Estimated by a model fitted to DFT

With ML-estimated r2SCAN+rVV10, we obtain for tetragonal CuGaSe₂(101) with a cubic TbMg(100) overlayer (remark: this method failed a lab check: work of separation) a work of separation per unit area of 2.77 J/m².

Calculations on rhombohedral NaHoS₂(0001) with an orthorhombic YGe₃(010) overlayer with ML-estimated r2SCAN+rVV10 (remark: this method failed a lab check: work of separation) yield a work of separation per unit area of 0.99 J/m².

With ML-estimated r2SCAN+rVV10, we obtain for hexagonal Mo₂GaC(0001) with an orthorhombic Pd₃B(001) overlayer a work of separation per unit area of 4.19 J/m².

With ML-estimated r2SCAN+rVV10, we obtain for orthorhombic NaMgF₃(010) with a cubic ZnS(100) overlayer a work of separation per unit area of 0.79 J/m².

With ML-estimated r2SCAN+rVV10, we obtain for I-4 Zr3Te(100) on Pm-3m NdCd(110) a work of separation per unit area of 2.27 J/m².

With ML-estimated r2SCAN+rVV10, we obtain for Fm-3m Au(100) on P4/nmm LiOH(001) (remark: this method failed a lab check: work of separation) a work of separation per unit area of 0.36 J/m².

Calculations on Sr(111)/N-terminated ε-TaN-type TaN(112̄1) with ML-estimated r2SCAN+rVV10 (remark: this method has passed no lab check, and failed one on pairs that react) yield an interface separation energy of 2.33 J/m².

Calculations on tetragonal Ba₂ZrO₄(001) with a tetragonal Sr₄P₂O(001) overlayer with ML-estimated r2SCAN+rVV10 yield a work of separation per unit area of 0.71 J/m².